ML estimates for possibly hypothetical materials (not calculations):

We ran ML-r²SCAN on a NiSb/GaP (110) stack and found that its interface energy per unit area is 0.93 J/m².

We ran ML-r2SCAN+rVV10 with HSE06 band edges on the Co (0001)/rock salt-type MgO (001) interface and found that its E_c − E_F at the interface is 3.61 eV.

When Gd2NBr3 in P-1 is calculated with ML-r²SCAN, the modulus of elasticity in shear is 14.1 GPa.

We ran ML-HSE on orthorhombic MgCd₃S₄ in Pmn2₁ and found that its electronic part of the relative permittivity (ε_el) is 4.71.

We ran ML-r2SCAN, quasi-harmonic to first order on rhombohedral LiYS₂ in R3̄m and found that its direction-averaged linear expansion coefficient α_L(300 K) computed with the r2SCAN functional is 22.4 10⁻⁶/K.

We ran ML-r2SCAN with HSE06's shift on amorphous Ge22Te36S42 (remark: a learned potential made the glass; this method failed a lab check) and found that its predicted Tauc optical gap is 1.01 eV.

When crystalline Nb₃ZrN₄ on top of a-HfO₂, with 7 O/nm² at the interface is calculated with ML-r²SCAN (remark: a learned potential made the glass; this method failed a lab check), the effective work function of the metal on the dielectric is 4.84 eV.

When tetragonal Zr₃GeO₈ (001)/rhombohedral NaN₃ (011̄2) is calculated with ML-r2SCAN+rVV10 with HSE06 band edges, the valence band lineup (Zr₃GeO₈ measured from NaN₃) is -1.10 eV.

When amorphous Te₂₉.₉Bi₄.₁O₆₆ is calculated with ML-r2SCAN+rVV10 (remark: a learned potential made the glass), the ΔE_f is -1.12 eV/atom.

When cubic Cu₃RuSb₄ in P4̄3m is calculated with ML-r2SCAN+rVV10, the predicted electronic band gap is 0.00 eV.

When a (310) slab of cubic B₂O₃ in Im3̄m is calculated with ML-r²SCAN, the surface energy per unit area is 0.06 J/m².

When Cs2CdSe2 in Cm is calculated with ML-r2SCAN and r2SCAN+rVV10, the static ε_r is 8.4.

We ran ML-r²SCAN on a dilute Nb solute in W in Im-3m and found that its impurity solution energy relative to its pure element is -0.31 eV.

We ran ML-r²SCAN on monoclinic Cs₂Cu₂P₂S₆ in C2/m and found that its electron effective mass m* is 0.73 m_0.

When tetragonal Gd₄Cr₄SiO₂₀ in I4₁/amd is calculated with ML-r²SCAN, the predicted electronic band gap is 2.13 eV.

We ran an ML model of a dielectric-dependent hybrid + spin-orbit coupling on the Ba₀.₅Ca₀.₅Zr₀.₅Hf₀.₅O₃/KTaO₃ interface, (001) orientation, at the in-plane lattice constant of SrHfO₃ (remark: this method failed a lab check) and found that its conduction band lineup (KTaO₃ measured from Ba₀.₅Ca₀.₅Zr₀.₅Hf₀.₅O₃) is -1.81 eV.

When a (010) slab of orthorhombic GaAlS₃ in Pna2₁ is calculated with ML-r²SCAN, the ionization energy is 6.71 eV.

We ran ML-r²SCAN on orthorhombic Zn₄SiN₄ in Cmc2₁ and found that its ε_∞ (r2SCAN) is 6.16.

We ran ML-r2SCAN+rVV10 on hexagonal MoP (101̄0) grown on HfO₂ (100) [Pca2₁] (remark: this method failed a lab check) and found that its work of interfacial separation is 0.90 J/m².

We ran ML-r²SCAN on tetragonal CuCd₂ZnS₄ in I4̄2m and found that its bulk modulus is 69 GPa.

When the AlP/InₓAl₁₋ₓAs (x = 0.4375) interface, (001) orientation, at the in-plane lattice constant of InP is calculated with ML-HSE06 + spin-orbit coupling (remark: this method failed a lab check), the conduction band lineup (In₀.₄₃₇₅Al₀.₅₆₂₅As measured from AlP) is 0.36 eV.

When YZr2Be4Si4 in Immm is calculated with ML-r²SCAN, the E_f is -0.59 eV/atom.

When LuNb on top of a-HfO₂, with 4.5 O/nm² at the interface is calculated with ML-r²SCAN (remark: a learned potential made the glass), the unrelaxed W_ad is 3.85 J/m².

We ran ML-r2SCAN+rVV10 on the (0001) surface of SiGe2N4 in P-3m1 and found that its ionization energy is 6.79 eV.